Estimated by a model fitted to DFT

Task: estimate the ML-r²SCAN+rVV10 result for CrSb(10-10) [P6<sub>3</sub>/mmc] on LuTaO<sub>4</sub>(010) [P2/c] (remark: this method failed a lab check: work of separation).
Answer: work of separation (WoS) 0.2 J/m2